Predictions of a model fitted to DFT for possibly hypothetical materials (not first-principles results)

Crystal; Method; Remark; Density [g/cm³]
a-Ti₀.₆Mg₀.₃₁Ge₀.₀₉O₁.₆₉; ML-r2SCAN+rVV10; a learned potential made the glass; 3.79
amorphous Ta47La31Se17Ti5 oxide; ML-r2SCAN+rVV10; a learned potential made the glass; 6.65
amorphous Hf66Zr21Ti8Sr5 oxide; ML-r2SCAN+rVV10; a learned potential made the glass; 7.97
amorphous As18Si30Se52; ML-r2SCAN+rVV10; a learned potential made the glass; 3.50